Estimated by a model fitted to DFT

Formula	Symmetry	Case	Theory	Remark	Result
zinc-blende indium phosphide	-	Sc–O complex (Sc_In–O_P)	estimated HSE	-	pairing energy (positive if bound) for EF at the VBM 0.41 eV
α-alumina	No. 167	Sc–C complex (Sc_Al–C_Al)	ML-HSE	shallow levels aren't counted	charge-state transition level (+1/0) referenced to the VBM 4.71 eV
tetragonal tin monoxide	-	I interstitial migration, 1- charge state	estimated HSE	-	migration barrier 0.43 eV
zinc-blende gallium phosphide	-	diffusion of the Ca_Ga-Va_Ga complex, 4- charge state	ML-estimated r²SCAN	-	migration barrier 2.23 eV
monoclinic ZrO2	P21/c	C on O's site next to Na on Zr's site	estimated HSE	shallow levels aren't counted	charge-state transition level (+5/+3) referenced to the VBM 1.11 eV
c-indium oxide	-	F–Ta complex (F_i–Ta_In)	ML-predicted HSE	shallow levels aren't counted	charge-state transition level (+2/+1) referenced to the VBM 0.31 eV
baddeleyite-type hafnium oxide	-	Mn–Si complex (Mn_i–Si_Hf)	ML-estimated HSE	-	pairing energy (positive if bound) for Si_Hf[0] + Mn_i[+1] -> (Si_Hf-Mn_i)[+1] 1.54 eV
zinc-blende gallium arsenide	-	H–Fe complex (H_i–Fe_i)	ML-HSE	-	pairing energy (positive if bound) for Fe_i[0] + H_i[−1] -> (Fe_i-H_i)[−1] 0.53 eV
diamond-cubic silicon	-	B interstitial migration, neutral charge state	ML-estimated HSE	-	migration barrier 0.77 eV
cubic diamond (carbon)	-	Ti–Cl complex (Ti_C–Cl_C)	ML-estimated HSE	shallow levels aren't counted	charge-state transition level (+2/+1) referenced to the VBM 1.93 eV
HfZrO4	Pc	Al on Hf's site next to As on Hf's site, an ordered alloy	ML-predicted HSE	-	pairing energy (positive if bound) for Al_Hf[0] + As_Hf[+1] -> (Al_Hf-As_Hf)[+1] 0.42 eV
3C-silicon carbide	-	Cr–vacancy complex (Cr_i–Va_Si)	estimated HSE	-	pairing energy (positive if bound) for neutral pair from neutral constituents 4.67 eV
alpha-quartz SiO2	P3221	interstitial F next to interstitial O	ML-predicted HSE	-	pairing energy (positive if bound) for neutral pair from neutral constituents 1.91 eV
wurtzite aluminum nitride	-	Te interstitial migration, neutral charge state	ML-predicted HSE	-	migration barrier 1.42 eV
bixbyite scandium oxide	-	vanadium interstitial migration, 3+ charge state	ML-estimated r²SCAN	-	migration barrier 1.91 eV
wurtzite gallium nitride	-	vacancy–Si complex (Va_Ga–Si_Ga)	ML-predicted HSE	-	pairing energy (positive if bound) for Si_Ga[+1] + Va_Ga[−3] -> (Si_Ga-Va_Ga)[−2] 1.57 eV
2H-molybdenum disulfide	-	Sn–Na complex (Sn_Mo–Na_Mo)	ML-estimated HSE	-	pairing energy (positive if bound) for Na_Mo[−1] + Sn_Mo[−1] -> (Na_Mo-Sn_Mo)[−2] 0.53 eV
zinc-blende ZnSe	-	diffusion of the Ni_Zn-Va_Zn complex, neutral charge state	surrogate r²SCAN	-	migration barrier 1.56 eV
h-boron nitride	No. 194	Fe–Be complex (Fe_i–Be_B)	ML-estimated HSE	-	pairing energy (positive if bound) for EF at the VBM 2.55 eV
anatase (titanium dioxide)	-	Ge–Al complex (Ge_Ti–Al_Ti)	ML-predicted HSE	shallow levels aren't counted	charge-state transition level (0/−1) referenced to the VBM 0.81 eV
β-gallium oxide	-	Bi interstitial migration, 5+ charge state	ML-estimated HSE	-	migration barrier 1.94 eV
fluorite ceria	-	Na–Mo complex (Na_i–Mo_Ce)	ML-HSE	-	pairing energy (positive if bound) for EF at midgap 0.14 eV
c-boron arsenide	-	O–Mg complex (O_As–Mg_B)	ML-predicted HSE	-	pairing energy (positive if bound) for neutral pair from neutral constituents 3.11 eV
CuAu-I ordered InGaAs2	No. 115	Si–C complex (Si_Ga–C_Ga), long-range-ordered alloy	ML-estimated HSE	-	pairing energy (positive if bound) for C_Ga[+1] + Si_Ga[+1] -> (C_Ga-Si_Ga)[+2] -0.24 eV
ZnO	P63mc	Cu migration by the vacancy mechanism, wurtzite, on Zn's site, paired with a vacancy of Zn, charge -1	ML-predicted r²SCAN	-	migration barrier 1.19 eV
HfSiO4	I41/amd	Sb on Hf's site next to Sn on Hf's site	surrogate HSE	shallow levels aren't counted	charge-state transition level (−1/−3) referenced to the VBM 5.43 eV
IGZO	No. 10	Si–F complex (Si_In–F_O), long-range-ordered alloy	surrogate HSE	-	pairing energy (positive if bound) for F_O[+1] + Si_In[+1] -> (F_O-Si_In)[+2] 0.01 eV
MgO	Fm-3m	B on Mg's site next to Ba on Mg's site	ML-estimated HSE	-	pairing energy (positive if bound) for B_Mg[−2] + Ba_Mg[0] -> (B_Mg-Ba_Mg)[−2] 0.96 eV
α-quartz germanium dioxide	-	C interstitial migration, 2+ charge state	ML-predicted r²SCAN	-	migration barrier 1.23 eV
diamond-cubic germanium	No. 227	Te–In complex (Te_Ge–In_Ge)	ML-predicted HSE	-	pairing energy (positive if bound) for neutral pair from neutral constituents 1.63 eV
rhombohedral LaAlO3	R-3c	B on Al's site next to B on La's site	ML-HSE	-	pairing energy (positive if bound) for neutral pair from neutral constituents 0.43 eV
cubic yttrium oxide	-	H–Lu complex (H_i–Lu_Y)	ML-predicted HSE	-	pairing energy (positive if bound) for neutral pair from neutral constituents -0.01 eV